Surrogate-model predictions

## α-Al2O3, extra Cu atom between lattice sites next to an extra Cl atom between lattice sites
ML-predicted HSE06 results
remark: shallow levels aren't counted
transition level above valence band (+4/+3): 0.38 eV

## cuprite Cu2O, Co in interstitial configuration carrying total charge +2
surrogate r2SCAN results
kinetic barrier to long-range diffusion: 0.56 eV

## hafnon, HfSiO4, Mg_Si-W_Hf complex
ML-predicted HSE06 results
remark: shallow levels aren't counted
+2/+1 level below the conduction band minimum: 6.53 eV

## HfZrO4 (Pc), B on Hf's site next to Sc on Zr's site, an ordered alloy
ML-predicted HSE06 results
equilibrium binding energy at the conduction band's bottom: -0.25 eV

## 4H-SiC, substitutional H on the Si site directly beside substitutional Te on the Si site
ML-estimated HSE06 results
binding energy for H_Si(-1) + Te_Si(+2) → H_Si–Te_Si(+1): 1.56 eV

## wurtzite AlN (P63mc), Mn_Al-Y_Al pair
ML-predicted HSE06 results
complex binding energy for total charge 0: 0.21 eV

## baddeleyite (ZrO2), P_Zr-H_i complex
ML-HSE06 results
complex binding energy for total charge -4: 0.71 eV

## quartz-type GeO2, S on O's site next to Si on Ge's site
ML-estimated HSE06 results
neutral complex dissociation energy: -0.41 eV

## rock-salt MgO, interstitial Cl atom with charge +1
surrogate r2SCAN results
migration barrier: 1.97 eV

## α-quartz SiO2 (P3221), substitutional Al on the Si sublattice next to a Cr atom at an interstitial site
ML-predicted HSE06 results
binding energy (positive if they attract) (Al_Si(-1) + Cr_i(0) → Al_Si–Cr_i(-1)): 0.33 eV

## polar orthorhombic HfO2, Re replacing a Hf atom beside a Mo atom occupying a Hf site
ML-HSE06 results
binding energy for all-neutral constituents: 0.22 eV

## GaN, diffusing Bi interstitials, q = +1, wurtzite
ML-estimated r2SCAN results
hopping barrier for long-range diffusion: 1.29 eV

## bixbyite In2O3, B substituting for In in the first coordination shell of Mn at a site normally held by In
ML-predicted HSE06 results
binding energy (positive if they attract) (B_In(+1) + Mn_In(+1) → B_In–Mn_In(+2)): 0.35 eV

## beta-Si3N4 (P63/m), gallium atom occupying a silicon site next to titanium at a silicon site
ML-estimated HSE06 results
neutral complex dissociation energy: 0.04 eV

## c-Si, interstitial Cr next to interstitial F
ML-predicted HSE06 results
reaction energy gain for Cr_i(+1) + F_i(-1) → Cr_i–F_i(0): 1.06 eV

## bulk 2H-WSe2, -1 state of As interstitial
ML-estimated r2SCAN results
long-range migration barrier: 1.11 eV